Estimated by a model fitted to DFT

Q: What does surrogate r2SCAN give for the Y_Zn-V_Zn pair in the -1 charge state in ZnTe (F-43m) (zinc-blende)?
A: The migration barrier is 1.49 eV.